Machine-learning estimates, not calculations

We ran surrogate r2SCAN+rVV10 on Pm-3m Cu3Au(111) on Fd-3m LiGa(111) and found that its interface separation energy is 1.57 J/m2.

When C2/m TiO(201̄) covered by I4/mmm TaNi₂(112) is calculated with surrogate r2SCAN+rVV10, the interface separation energy is 3.21 J/m2.

When R3m ZrCl₂(0001) covered by Fd3̄m C(111) is calculated with surrogate r2SCAN+rVV10, the interface separation energy is 0.24 J/m2.

When P3̄m1 SrMg₂Sb₂(0001) covered by R3̄m NaYS₂(0001) is calculated with surrogate r2SCAN+rVV10, the interface separation energy is 0.47 J/m2.

We ran surrogate r2SCAN+rVV10 on R-3c AlF3(10-14) on Ia-3 AgSbF6(110) and found that its interface separation energy is 0.76 J/m2.

When P63/mmc Zr2InN(0001) on Im-3m V(111) is calculated with surrogate r2SCAN+rVV10, the interface separation energy is 3.91 J/m2.

When P3₁21 GeO₂(011̄1) covered by P4₂/mnm MgF₂(101) is calculated with surrogate r2SCAN+rVV10, the interface separation energy is 0.96 J/m2.

We ran surrogate r2SCAN+rVV10 on I41/amd TiO2(112) on P-3m1 CaI2(0001) and found that its interface separation energy is 0.21 J/m2.

When F4̄3m ZnS(110) covered by Pm3̄m ScPd₃(110) is calculated with surrogate r2SCAN+rVV10 (remark: this method failed a lab check: work of separation), the interface separation energy is 1.78 J/m2.

We ran surrogate r2SCAN+rVV10 on Al(111) deposited on NbB(010) (remark: this method has passed no lab check, and failed one on pairs that react) and found that its work of interfacial separation per unit area is 3.55 J/m2.

We ran surrogate r2SCAN+rVV10 on CuPd(110) deposited on MoSi₂(101) (remark: this method has passed no lab check, and failed one on pairs that react) and found that its work of interfacial separation per unit area is 3.94 J/m2.

We ran surrogate r2SCAN+rVV10 on P6₄22 TaSi₂(0001) covered by P4/mmm CoPt(101) and found that its interface separation energy is 4.69 J/m2.

We ran surrogate r2SCAN+rVV10 on I4̄2m Cu₂CdSiTe₄(103) covered by P6₃/mmc MoS₂(0001) and found that its interface separation energy is 0.27 J/m2.

When P2₁3 FeSi(110) covered by R3̄m NaInSe₂(011̄2) is calculated with surrogate r2SCAN+rVV10, the interface separation energy is 1.06 J/m2.

When Fd3̄m LaMg₂(100) covered by Pm3̄m ScPt₃(100) is calculated with surrogate r2SCAN+rVV10, the interface separation energy is 3.72 J/m2.

We ran surrogate r2SCAN+rVV10 on P6/mmm MgB₂(0001) covered by P6̄m2 MoP(101̄1) and found that its interface separation energy is 4.28 J/m2.